About these data: all values are estimated by a machine-learned model of the named method and are neither calculated nor measured. Some random noise has been added.

We report the ML-estimated r2SCAN+rVV10 work of adhesion (energy per area to part the interface into relaxed surfaces, leaving the impurity where the energy is lower) for W(110) on YAlO3(010) with O impurities at 2.7e14 cm⁻² where the two meet (remark: this method failed a lab check: a work of adhesion's change between two substrates) as 2.88 J m-2.
Applied to Au(111) deposited over H at 4.2 atoms per nm² on O-terminated PtCoO2(0001) (remark: this method has passed no lab check, and failed one on pairs that react), ML-estimated r2SCAN+rVV10 gives the relaxed separation work (lower of the values for leaving the impurity on the film or on the substrate) as about 0.52 J m-2.
ML-estimated r²SCAN | Rh(111)/Ni2B(101) with a sheet density of 1.2e15 Cr atoms per cm² between film and substrate (remark: not checked against measurements) | film-substrate work of separation (including relaxation, with the impurity remaining on the surface where it is more stable) | about 4.4 J m-2
Note on an interface holding 0.39 ML of F between Al(111) and ε-TaN-structured TaN(11-20) (remark: not checked against measurements): relaxed adhesion energy (work per area to split the interface, minimized over which surface keeps the impurity) with ML-estimated r²SCAN is 1.3 J m-2.
Going by ML-estimated r²SCAN, the work of separation for Zn(0001) on LiCl(001) with 8.9e14 atoms/cm² of H between them (remark: not checked against measurements) should be 0.1 J m-2.
The ML-estimated r²SCAN number for the relaxed adhesion energy (work per area to split the interface, minimized over which surface keeps the impurity) of Mo-terminated Mo3Si(110) coated with TiN(001), with 0.17 ML of Cl at the boundary (remark: not checked against measurements) is about 0.10 J m-2.
ML-estimated r2SCAN+rVV10 puts the relaxed separation work (lower of the values for leaving the impurity on the film or on the substrate) for the Mo(110)/Mo-terminated Mo2B(001) boundary decorated with 14.7 atoms/nm² of P (remark: this method has passed no lab check, and failed one on pairs that react) at 3.43 J m-2.
With ML-estimated r²SCAN, the relaxed work of separation (cost per unit area of detaching the film, with the impurity on the more favourable face) for Sb(0001) on ZnO(10-10) with 5.0 atoms/nm² of B between them (remark: not checked against measurements) is 0.33 J m-2.
The table lists the ML-estimated r2SCAN+rVV10 work of separation for MgB2(10-11) covered first with 8.7 O atoms per square nanometre and then with Cu(001) (remark: this method has passed no lab check, and failed one on pairs that react) as about 0.8 J m-2.
The work of separation (relaxed separated slabs minus the joined interface, per unit area, with the impurity on its preferred side) obtained with ML-estimated r²SCAN for an overlayer of Ag(001) on TiC(001) with 2.7e14 Cr atoms per square centimetre at the buried interface (remark: not checked against measurements) is about 1.4 J m-2.
As for a layer of Pd(001) on a substrate of SnO2(110) with Mg at a dose of 5.8e14 cm^-2 sandwiched between them (remark: this method failed a lab check: a work of adhesion's change between two substrates), the work of separation with ML-estimated r2SCAN+rVV10 comes out at about 2.4 J m-2.
Density functional theory with ML-estimated r2SCAN+rVV10 puts the work of separation after relaxation for W(110) bonded to HfC(001) with S at 8.2 atoms per nm² in between (remark: this method has passed no lab check, and failed one on pairs that react) at about 0.4 J m-2.
Density functional theory with ML-estimated r²SCAN puts the interfacial work of separation for a film of W(110) on Al2SiO5(001) with 4.9 atoms/nm² of O at the interface (remark: not checked against measurements) at 1.07 J m-2.
Based on ML-estimated r²SCAN, the interfacial work of separation for the interface between TiAl(101) and TaN-terminated Ta2N(11-21) containing Mg at an areal density of 13.7 nm^-2 (remark: not checked against measurements) is estimated at about 1.6 J m-2.
